Machine-learning estimates, not calculations

| Formula | Symmetry | System | Theory | Remark | Result |
|---|---|---|---|---|---|
| diamond-cubic Ge | Fd-3m | interstitial Cr atom paired with one Si atom in place of a host Ge atom at nearest-neighbour distance | ML-predicted HSE06 | shallow levels aren't counted | energy of the +2/+1 transition above the valence band top 0.03 eV |
| monoclinic HfO2 | P21/c | As_Hf-N_i pair | ML-estimated HSE06 | shallow levels aren't counted | (0/-2) level measured from the valence band maximum 3.44 eV |
| α-quartz SiO2 | - | nearest-neighbour pair of an interstitial H atom and interstitial Cu | estimated HSE06 | shallow levels aren't counted | transition level for +2/0 relative to the VBM 3.42 eV |
| rhombohedral LaAlO3 | R-3c | complex of Ga substituting for Al and Y at a La site | ML-predicted HSE06 | shallow levels aren't counted | thermodynamic charge transition level (+1/0) from the valence band 0.18 eV |
| 4H-SiC | - | Te occupying one Si site with C at an interstitial site as its nearest neighbour | estimated HSE06 | shallow levels aren't counted | thermodynamic +1/0 level above the valence band 1.05 eV |
| beta-Ga2O3 | - | nearest-neighbor pair of a F atom at an interstitial site and P replacing a Ga atom | ML-predicted HSE06 | shallow levels aren't counted | (+1/-1) level measured from the valence band maximum 3.91 eV |
| HfZrO4 | Pc | complex of C on the O site and Sr on the Hf site, an ordered alloy | surrogate HSE06 | shallow levels aren't counted | ε(+2/0) − E_V 3.18 eV |
| rutile SnO2 | - | one I atom in place of a host O atom directly beside the Cr_i defect | ML-estimated HSE06 | shallow levels aren't counted | +3/+2 ionization level above the VBM 1.93 eV |
| monoclinic ZrO2 | - | complex of substitutional Ba on the Zr sublattice and a Co atom at an interstitial site | ML-predicted HSE06 | shallow levels aren't counted | E(-1/-2) − E_VBM 4.33 eV |
| bulk hexagonal BN | - | Be replacing a B atom paired with Cu in place of one B atom | ML-predicted HSE06 | shallow levels aren't counted | energy of the -1/-2 transition above the valence band top 2.64 eV |
| w-AlN | - | Li on the Al site beside C substituting for Al | ML-predicted HSE06 | shallow levels aren't counted | thermodynamic +2/+1 level above the valence band 0.27 eV |
| sapphire (Al2O3) | - | As_Al-Ni_i pair | estimated HSE06 | shallow levels aren't counted | thermodynamic charge transition level (+1/0) from the valence band 4.2 eV |
| cubic diamond (C) | - | Ni at an interstitial site and one Cr atom in an interstitial position on neighbouring sites | estimated HSE06 | shallow levels aren't counted | transition level above valence band (+1/0) 3.14 eV |
| cubic Y2O3 | Ia-3 | As-on-Y substitution adjacent to substitutional Ga on the Y site | ML-HSE06 | shallow levels aren't counted | 0/-2 level relative to the VBM 4.18 eV |
| wurtzite GaN | P63mc | nearest-neighbour pair of the Mn_i defect and a single Te atom replacing N | ML-predicted HSE06 | shallow levels aren't counted | ε(+2/+1) referenced to the valence band edge 1.83 eV |
| quartz-type GeO2 | - | Mo substituting for Ge in the first coordination shell of Cl at an interstitial site | ML-estimated HSE06 | shallow levels aren't counted | thermodynamic charge transition level (+2/+1) from the valence band 1.65 eV |